Approximate values from a learned model for materials that may not exist

Q: What does ML-r²SCAN give for Ge2HN3 (space group Cmc21)?
A: The effective mass of electrons is 0.3 m0.

Task: estimate the ML-r²SCAN result for the (100) surface plane of Mn5Si3 (space group I4/mcm).
Answer: work function 4.1 eV

Task: estimate the ML-r2SCAN+U result for a neutral O-site vacancy (VO) in CuGeO5Si (space group P21/m) (at the O-rich extreme).
Answer: formation energy 3.6 eV

Q: What does ML-HSE give for the (10-1) surface plane of F7H8P2Pa (space group P21/c) (from the bulk band edges)?
A: The IP is 8.8 eV.

Task: estimate the ML-HSE result for Cu2La4Li2O6PdSe4 (space group C2/m).
Answer: high-frequency relative permittivity 6.7

Q: What does ML-r2SCAN+rVV10 give for the 1L-SnSe/TiN(100) interface?
A: The work per unit area to rigidly separate the interface is 0.8 J m-2.

Q: What does ML-r²SCAN give for RhSi28Sn8V (space group P1)?
A: The high-frequency relative permittivity is 17.

Task: estimate the ML-r2SCAN+rVV10 with HSE06 band edges result for Cu(001) on CaWO4(001) (scheelite structure).
Answer: Schottky barrier Φ_n 1.1 eV

Q: What does ML-r²SCAN give for N2SnVY4 (space group P-6m2)?
A: The bare plasma frequency ω_pl is 2.2 eV.

Task: estimate the ML-r²SCAN result for RhTe on Si(001), with segregated Y.
Answer: energy per unit interface area -0.6 J m-2

Q: What does ML-r²SCAN give for the (001) surface plane of scotlandite (O3PbS)?
A: The surface energy per unit area is 0.3 J m-2.

Q: What does ML-r2SCAN+U give for Ba7SrTi8O24 (space group I4mm)?
A: The G-modulus is 78 GPa.

Q: What does ML-r2SCAN+rVV10 give for glassy Ge0.49Zn0.43Zr0.08O1.57 (remark: a learned potential made the glass)?
A: The Young's modulus (Y) is 82 GPa.

Q: What does ML-r2SCAN+rVV10 give for LaBe2B3O8 (space group P1)?
A: The G-modulus is 111 GPa.

Task: estimate the ML-r2SCAN+rVV10 with HSE06 band edges result for an In-site vacancy (VIn) in In2S4Sr (space group Fddd) (under the most favorable growth conditions for the defect) (remark: further charges may be stable).
Answer: defect formation energy with E_F halfway between the VBM and CBM 2.3 eV

Task: estimate the ML-HSE result for KLa5O13V2 (space group C2/m).
Answer: high-frequency relative permittivity 3.7